Machine-learning estimates, not calculations

Calculations on interstitial Fe (Fe_i) diffusion in rhombohedral lanthanum aluminate (3+ charge state) with ML-r2SCAN yield a migration barrier of 2.14 eV.

Calculations on Se at the Si position paired with a Si-site vacancy in 4H-silicon carbide with surrogate HSE06 yield a pair binding energy (isolated defects minus complex) for (Se_Si-V_Si)^- from Se_Si^0 + V_Si^- of 2.38 eV.